However they are worded, all statements below give machine-learned estimates of the named method's results, not calculations or measurements. Some random noise has been added.

The surrogate r²SCAN result for the bulk-to-interface segregation energy of an interface between GdSi (FeB type) and SiGe(110) containing a single Ag interstitial (remark: an idealized interface) is -3.2 eV.
Surrogate r²SCAN predicts the segregation energy per atom (most stable interface position minus a position inside the semiconductor) for Bi on the Si sublattice at the interface that SiGe(100) forms with ZrSi2 (remark: an idealized interface) to be -1.0 eV.
The association energy for neutral defects (energy released on pairing) obtained with surrogate HSE06 for Ag on Si's site next to H on Si's site in zinc-blende SiGe (F-43m, an ordered alloy) is about 1.3 eV.
Surrogate HSE06 puts the E_bind (neutral pair from neutral constituents, energy cost of separating the pair) for a Sn_Si-P_Ge pair in zinc-blende SiGe (F-43m, an ordered alloy) at 0.50 eV.
The surrogate HSE06 data give the binding energy of the complex for neutral defects (positive = bound) for the vanadium interstitial adjacent to bromine on the arsenic site in cubic GaAs as about 0.4 eV.
When an interface between Zn (hcp) and Si(110) containing Se substituting for Si (remark: an idealized interface) is treated with surrogate r²SCAN, the dopant segregation energy (best interface site relative to the semiconductor interior, negative if the interface is preferred) is -2.19 eV.
Surrogate HSE06 predicts the pairing energy (neutral defects, > 0 is attractive) for Si-site Sc adjacent to C-site F (Sc(Si)–F(C)) in 4H-CSi (P63mc) to be 4.27 eV.
For the vacancy–Pd complex (v_{Ge}–Pd_{Ge}) in zinc-blende SiGe (compositionally ordered alloy), the binding energy (positive if they attract) (between neutral defects) expected from surrogate HSE06 is about 2.0 eV.
For the phosphorus–barium complex (P_O–Ba_Sn) in rutile SnO2, the pairing energy for neutral defects (positive means attraction) expected from surrogate HSE06 is 3.8 eV.
For Mg on In's site next to Sb on Ga's site in InGaZnO4 (P2/m, an ordered alloy), the surrogate HSE06 binding energy Eb (positive if bound) for neutral pair from neutral constituents is about 3.6 eV.
For the E_b for neutral defects (positive = bound) for the copper-fluorine pair (Cu_Ge–F_i) in zinc blende Si0.5Ge0.5 (an ordered alloy), the surrogate HSE06 value is 1.23 eV.
At the surrogate r²SCAN level, the work of separation (relaxed separated slabs minus the joined interface, per unit area, with the impurity on its preferred side) for Pd(111) bonded to wurtzite-structured ZnO(10-10) with H at 2/3 monolayer coverage in between (remark: not checked against measurements) is about 1.1 J/m^2.
Turning to a complex of a H dopant on a N site and a Fe interstitial in BN (F-43m), the surrogate HSE06 E_bind (isolated defects minus complex) for neutral defects amounts to about 6.1 eV.
Surrogate r²SCAN puts the solute segregation energy (energy with the dopant at its preferred interface site less that with it in the semiconductor) for the a-Sc0.9Hf0.1O1.55/Si(100) interface with one Sb atom in place of a host Si atom (remark: an idealized interface; a learned potential made the glass) at -0.4 eV.
